Machine-learning estimates, not calculations

Q: What does ML-estimated HSE06 give for the V_Sc-V_Sc complex in cubic Sc2O3?
A: The binding energy for v_Sc(-3) + v_Sc(0) → v_Sc–v_Sc(-3) is 1.05 eV.

Task: estimate the estimated HSE06 result for the first-neighbour pair formed by a vacancy on the N sublattice and one Mn atom in an interstitial position in h-BN.
Answer: binding energy (positive if they attract) (v_N(+1) + Mn_i(+1) → v_N–Mn_i(+2)) 1.21 eV

Task: estimate the ML-estimated HSE06 result for a single Mg atom replacing Hf with Li substituting for Hf as its nearest neighbour in baddeleyite-type HfO2.
Answer: binding energy for Li_Hf(0) + Mg_Hf(0) → Li_Hf–Mg_Hf(0) 1.12 eV

Task: estimate the ML-estimated HSE06 result for Ge on Si's site next to Pt on Si's site in silicon.
Answer: binding energy (positive if they attract) (Ge_Si(0) + Pt_Si(0) → Ge_Si–Pt_Si(0)) 0.1 eV

Task: estimate the ML-estimated HSE06 result for the Te_S-Y_Mo pair in 2H-MoS2.
Answer: neutral binding energy 0.41 eV

Task: estimate the estimated HSE06 result for C on As's site next to Sn on Al's site in zinc-blende AlAs.
Answer: energy lowering upon pairing, C_As(-1) + Sn_Al(+1) → C_As–Sn_Al(0) 0.57 eV

Task: estimate the ML-estimated HSE06 result for F on C's site next to Sb on Si's site in 4H-SiC.
Answer: binding energy (positive if they attract) (F_C(0) + Sb_Si(+1) → F_C–Sb_Si(+1)) 1.73 eV

Q: What does ML-estimated HSE06 give for the Li_Ge-N_O pair in quartz-type GeO2?
A: The binding energy (positive if they attract) (Li_Ge(+1) + N_O(0) → Li_Ge–N_O(+1)) is 4.03 eV.

Q: What does estimated HSE06 give for the Li-on-In substitution and one Ge atom in place of a host In atom on neighbouring sites in c-In2O3?
A: The binding energy (positive if they attract) (between neutral defects) is 2.3 eV.

Task: estimate the estimated HSE06 result for an interstitial Cl atom in the first coordination shell of one Li atom in place of a host Mg atom in periclase (MgO).
Answer: neutral-state association energy 3.96 eV

Task: estimate the estimated HSE06 result for substitutional Sn on the Al site as a nearest neighbour of a single Na interstitial in α-Al2O3.
Answer: pair binding energy at total charge +2 -0.35 eV

Q: What does surrogate HSE06 give for an empty Ga lattice site directly beside Hf on the Ga sublattice in wurtzite GaN [P63mc]?
A: The binding energy with pair and constituents neutral is 2.82 eV.

Q: What does ML-estimated HSE06 give for the nearest-neighbour configuration of a single O vacancy and the Zr-on-Ga substitution in crystalline InGaZnO4, with Ga and Zn ordered in rows?
A: The Fermi-level-dependent binding energy at mid-gap is -0.73 eV.

Q: What does ML-HSE06 give for Ag on La's site next to interstitial N in rhombohedral LaAlO3?
A: The reaction energy gain for Ag_La(-2) + N_i(+2) → Ag_La–N_i(0) is 1.88 eV.

Task: estimate the ML-HSE06 result for a complex of tungsten in place of one hafnium atom and a Zn_Zr substitution in HfZrO4 [Pc] (an ordered alloy).
Answer: binding energy, neutral complex from neutral partners 5.32 eV

Q: What does surrogate HSE06 give for Co at an interstitial site adjacent to interstitial F in 2H-WSe2 [P63/mmc]?
A: The binding energy (Fermi level at mid-gap) is 0.5 eV.

Task: estimate the ML-HSE06 result for a single W atom replacing Zr immediately neighbouring substitutional S on the O site in monoclinic ZrO2 [P21/c].
Answer: binding energy for S_O(+2) + W_Zr(+2) → S_O–W_Zr(+4) -0.48 eV

Q: What does estimated HSE06 give for a nearest-neighbor pair of Zn on the Si site and Y in place of one Si atom in beta-Si3N4?
A: The binding energy (positive if they attract) (Y_Si(-1) + Zn_Si(-2) → Y_Si–Zn_Si(-3)) is -1.16 eV.

Task: estimate the ML-estimated HSE06 result for Cu on Ga's site next to Mg on Ga's site in zinc-blende GaAs [F-43m].
Answer: binding energy of the neutral pair 0.16 eV

Q: What does ML-predicted HSE06 give for the first-neighbour pair formed by interstitial F and the Sn-on-Ge substitution in germanium?
A: The complex binding energy, Sn_Ge(0) + F_i(-1) → Sn_Ge–F_i(-1) is -0.01 eV.

Task: estimate the surrogate HSE06 result for one Sc atom in place of a host Ga atom and one Cu atom in place of a host Ga atom on neighbouring sites in zinc-blende GaSb.
Answer: complex binding energy, Cu_Ga(-2) + Sc_Ga(0) → Cu_Ga–Sc_Ga(-2) 0.01 eV

Q: What does ML-estimated HSE06 give for substitutional As on the N sublattice next to a Li interstitial in wurtzite AlN?
A: The binding energy associated with As_N(+3) + Li_i(+1) → As_N–Li_i(+4) is -0.9 eV.

Q: What does surrogate HSE06 give for a nearest-neighbor pair of a F interstitial and a Zn atom occupying a Sn site in rutile SnO2?
A: The binding energy (positive if they attract) (Zn_Sn(-2) + F_i(-1) → Zn_Sn–F_i(-3)) is -0.62 eV.

Task: estimate the ML-estimated HSE06 result for the C_O-Se_O pair in β-Ga2O3.
Answer: pair binding energy at total charge +2 0.67 eV